Estimates, from a fitted model

Columns: ML-estimated transverse sound velocity [mm/μs]; ML-estimated bulk modulus [gigapascals]; ML-estimated Debye characteristic temperature [kelvin]; ML-estimated coefficient of thermal expansion [10⁻⁶/K]
FePd6, 2.27, 189, 300, 13
Cd2SnGeP4, 2.66, 72, 310, 5.9
Ba0.94Sr0.06F2, 2.26, 57, 280, 21
CSnTe3, 1.32, 21.5, 130, 16
Zr0.37O0.75Ir0.98Sb0.9, 2.43, 164, 280, 8
ScNbSe5, 2.06, 42.4, 220, 14
LaAlO, 2.91, 90, 350, 12
Cs4EuF6, 1.58, 24.7, 170, 27
tetragonal SbAg0.05Se4Cu2.95 (I-42m, #121), 1.98, 63, 240, 10
Sc6SiTe5, 2.60, 65, 270, 14
P21/c Cd0.25Zn0.75P4, 3.26, 62, 370, 8
Zr0.64Ti0.36CoSb, 3.16, 132, 400, 9
Mo2Pd, 2.78, 245, 380, 8
K8Zn13.25Cu4.75Sb28, 1.90, 36.7, 200, 20
KSbRu, 1.88, 29.9, 190, 25
Y4Te12Sn3, 1.73, 31.6, 180, 14
NiGeTe3, 1.64, 36.7, 180, 14
CrGeSe3, 1.95, 41.0, 230, 11
Pnnm Sn4Se3, 1.74, 33.8, 200, 18
I4/mmm CoAu7, 1.27, 163, 170, 16
Mg1.9Ca0.1Ge0.79Sn0.2Sb0.01, 3.51, 51, 430, 15
AsTe3Ge, 1.66, 34.5, 180, 15
Ge0.98Si0.02C, 5.3, 193, 740, 3.5
Sr2CdSb2, 2.02, 37.4, 210, 15